Approximate values: calculated results with some random noise added.

Within approximate HSE06+SOC, the change in n-type Schottky barrier height for Ga for Ge in plane 3 (site 4, with 2 Ge and 2 Si as neighbours) at a contact of amorphous Ti0.50(Si,Ge)0.50 on Si0.5Ge0.5, sample 1 comes to 0.63 eV.
Density functional theory with approximate HSE06 (Ansatz, unrelaxed, k points: 2) puts the change in n-type Schottky barrier height for sample 1 of the contact of amorphous Ti0.62(Si,Ge)0.38 on Si0.5Ge0.5 with Ge replaced by B at plane 2, site 2 (2 Ge and 2 Si neighbours) at 0.4 eV.
Approximate r²SCAN (VASP, relaxed, k points: 4) | C substituting for Si in atomic plane 4 of the interface between amorphous Ti0.62(Si,Ge)0.38 and Si0.5Ge0.5 (site 1, coordinated by 2 Ge and 2 Si, sample 1) | change in n-type Schottky barrier height | -0.2 eV
Approximate r²SCAN (VASP, relaxed, force limit: 0.01) | As substituting for Si in plane 3 (site 3, 4 Si neighbors) at the a-Co0.50Si0.50/Si interface, sample 2 | change in n-type Schottky barrier height | about -0.53 eV
For the change in n-type Schottky barrier height for Al for Si in the film (site 1, with 2 Ge and 2 Si as neighbours) at a contact of amorphous Ti0.50(Si,Ge)0.50 on Si0.5Ge0.5, sample 11, the approximate r²SCAN (Ansatz, on VASP's structure) value is -0.08 eV.
The approximate r²SCAN (VASP, unrelaxed) value of the change in n-type Schottky barrier height for Ga substituting for Si in atomic plane 4 of the interface between amorphous Ti0.33(Si,Ge)0.67 and Si0.5Ge0.5 (site 1, coordinated by 1 Ge and 3 Si, sample 4) is 0.6 eV.
Going by approximate HSE06+SOC, the change in n-type Schottky barrier height for Se substituting for Si in plane 3 (site 1, 4 Si neighbors) at the a-Ti0.50Si0.50/Si interface, sample 14 (remark: the film changed) should be about -0.18 eV.
Our approximate r²SCAN (VASP, relaxed, k points: 4) estimate of the change in n-type Schottky barrier height for P substituting for Si in plane 2 (site 1, 4 Si neighbors) at the a-Co0.50Si0.50/Si interface, sample 2 is about -0.30 eV.
At the approximate HSE06+SOC level, the change in n-type Schottky barrier height for P substituting for Si in plane 2 (site 1, 4 Si neighbors) at the a-Co0.50Si0.50/Si interface, sample 2 is about -0.4 eV.
Turning to wide model 1 of the a-Ti0.50Si0.50/Si interface with B_Si in plane 4 (site 1, 4 Si in the first shell), the approximate HSE06+SOC change in n-type Schottky barrier height amounts to about 0.2 eV.
Going by approximate r²SCAN (VASP, relaxed), the change in n-type Schottky barrier height for a-Ti0.50(Si,Ge)0.50/Si0.5Ge0.5 contact sample no. 10 with P_Ge at film site no. 11 (6 Ti + 2 Si coordination) should be 0.1 eV.
The change in n-type Schottky barrier height that approximate r²SCAN (Ansatz, on VASP's structure, k points: 4) assigns to B substituting for Si on the film side of the interface between Si and amorphous Ti0.50Si0.50 (sample 17, site 10, coordinated by 6 Ti and 1 Si) is 0.0 eV.
For reference, the approximate r²SCAN (VASP, relaxed) change in n-type Schottky barrier height for the arsenic dopant occupying silicon site 7 (surrounded by 7 Ti, 2 Ge and 1 Si) in the film of an a-Ti0.50(Si,Ge)0.50-on-Si0.5Ge0.5 contact (wide sample 3) is about -0.05 eV.
